These calculated values have been blurred a little, so none is exact.

For the migration barrier for 3D diffusion for Fe_{i} migration in zincblende BN (F-43m, No. 216, q = 0, unpaired electrons: 2), the approximate r2SCAN value is about 1.01 eV.
Method: approximate r2SCAN; property: migration barrier for 3D diffusion; structure: Co_{i} migration in zincblende GaSb (F-43m, No. 216, q = +1, unpaired electrons: 2) (remark: The search reached its limit of time before it had tried every likely hop, so a lower path is likelier than usual); value: about 0.33 eV.
The value we adopt for the approximate r2SCAN+rVV10 with HSE06 band edges band offset CBM(BaNiO3) − CBM(NaBiO3) of the hexagonal BaNiO3(10-10)/rhombohedral NaBiO3(0001) interface is 1.70 eV.
For Ti in the Ir matrix (T = 450 K), the approximate r2SCAN strongest segregation energy is about -0.2 eV.
The value we adopt for the approximate HSE06 migration energy (E_m) parallel to [1 0 0] of Br_{i} migration in polar orthorhombic HfO2 (Pca2_1, No. 29, q = +1) is 1.48 eV.
Our approximate r2SCAN+rVV10 with HSE06 band edges estimate of the band offset CBM(HfO2) − CBM(ZnO) for the monoclinic HfO2(10-1)/hexagonal ZnO(10-10) interface is 2.77 eV.
